Estimates, from a fitted model

For each compound: ML-estimated average atomic volume [Å³ per atom]; ML-estimated enthalpy of formation from the elements [eV/atom]
KNpW₂O₈ = 13.57 -2.67
Th5Ge10Ir4 = 20.1 -0.82
K₂Ag₄UO₆ = 17.08 -1.55
KPa₄Br₁₁ = 31.9 -1.72
Si4U3N6O10 = 14.78 -2.36
CsTh₂P₃O₁₂ = 15.08 -3.23
Cs₂U₂W₃S₁₆ = 27.1 -1.01
K₃YU₂Te₆ = 35.8 -1.35
ThNiW₃O₁₂ = 12.45 -2.45
K₃ThH₂O₆ = 15.25 -2.04
URu4P12 = 15.12 -0.66
UGe = 22.8 -0.50
NpSO5 [P21/m] = 14.34 -2.27
AsH₇V₄U₂S₂ = 11.49 -0.65
Mg₂Pa = 24.8 0.01
KUNbO6 [P21/c] = 16.21 -2.99
La₂UCl = 30.1 -0.91
Pu₂Ni₂Pt = 18.09 -0.58
ThSb₂Br₆ = 34.3 -1.18
Np₃Ni₂O₉F₁₆ [P6₃/mmc] = 15.01 -2.22
CsCuThSe₃ = 30.4 -1.53
ThGa₃ = 20.8 -0.54
UCaSe [P4/nmm] = 26.5 -1.30
ThH2CrO6 = 12.42 -2.22
UBi6OsO14 = 15.13 -1.65
ThP₁₂Ru₄ = 15.31 -0.71